Rough figures, taken from calculations and perturbed at random

m-HfO2, In_Hf-Sr_Hf pair by approximate HSE06 (remark: the host may rearrange around In_Hf–Sr_Hf(-1); the host may rearrange around Sr_Hf(0)) -> binding energy (attraction positive) for In_Hf(-1) + Sr_Hf(0) → In_Hf–Sr_Hf(-1) 0.72 eV
4H-SiC, Sc_Si substitution paired with a titanium atom occupying a silicon site by approximate HSE06 -> transition level below conduction band (0/-1) 2.91 eV
β-Ga2O3, nearest-neighbor pair of Zr at a Ga site and a Ge_Ga substitution by approximate HSE06 -> binding energy (positive if they attract) (between neutral defects) -0.03 eV
wurtzite GaN, Ca on Ga's site next to Ca on Ga's site by approximate HSE06 (remark: the host may rearrange around Ca_Ga–Ca_Ga(+1)) -> energy of the +1/-1 transition above the valence band top 1.04 eV
ZrSiO4 [I41/amd], N_O substitutional defect next to P occupying one Si site by approximate HSE06 -> transition level above valence band (+1/0) 1.49 eV